Neural-network predictions for possibly hypothetical materials (not calculations).

Ga$_{3}$TmS$_{6}$ (space group P2$_{1}$/m, No. 11); ML-r2SCAN+rVV10 shifted to the HSE06 gap (remark: 4f levels left out); predicted onset above band gap: 0.385 eV
CoPd2Pt (space group P4/mmm); ML-r²SCAN; spin polarisation of current: 25 %
Cs$_{2}$UIBr$_{5}$ (space group Cm, No. 8); ML-r2SCAN+U; electron density of states mass: 8.9 m_e
V$_{3}$TcO$_{6}$ (space group R3, No. 146); ML-r2SCAN+U and HSE06; size of hydrostatic d: 0.67 pC/N